Surrogate-model predictions

Crystal & Theory & Remark & W_sep [J/m²] \\
\hline
Ni(111)/CaSe(100) interface & ML-r²SCAN+rVV10 & this method failed a lab check: work of separation & 1.28 \\
CaHCl(001)/NiSi3P4(100) interface & ML-r²SCAN+rVV10 & - & 0.26 \\
KLuS2(0001)/cubic ZnS(111)A interface & ML-r²SCAN+rVV10 & - & 0.4 \\
Hf3Si2(111)/MgSiN2(120) interface & ML-r²SCAN+rVV10 & this method failed a lab check: work of separation & 2.34 \\
Zr2InN(0001)/CuAu3(110) interface & ML-r²SCAN+rVV10 & - & 3.76 \\
Ag(100)/RbDyS2(0001) interface & ML-r²SCAN+rVV10 & this method failed a lab check: work of separation & 0.3 \\
P-6m2 MoP(10-11) on Cmc21 Mg2PN3(100) & ML-r²SCAN+rVV10 & this method failed a lab check: work of separation & 1.23 \\
Pm-3m TmAu(110) on Pnma MoO3(100) & ML-r²SCAN+rVV10 & this method failed a lab check: work of separation & 2.68 \\
Cr3Si(110)/Pt3Ge(112) interface & ML-r²SCAN+rVV10 & - & 5.11 \\
Mo(110) in contact with W2B(101) (CuAl2 type) & ML-r²SCAN+rVV10 & this method has passed no lab check, and failed one on pairs that react & 5.49 \\
Ni(001) in contact with Cu2O(111) (cuprite type) & ML-r²SCAN+rVV10 & this method failed a lab check: a work of adhesion's change between two substrates & 2.59 \\
P21/m Pt6Si5(001) on Fd-3m Ti2C(111) & ML-r²SCAN+rVV10 & - & 4.9 \\
Pm-3m TmTl(110) on R-3c LaCuO3(10-14) & ML-r²SCAN+rVV10 & - & 4.27 \\
Pd(100)/BaCu2S2(101) interface & ML-r²SCAN+rVV10 & this method failed a lab check: work of separation & 2.08 \\
BeTe(110)/LaRhO3(100) interface & ML-r²SCAN+rVV10 & - & 2.16 \\
P63/mmc PdTe(10-10) on P63/mmc Hf2S(0001) & ML-r²SCAN+rVV10 & - & 3.26 \\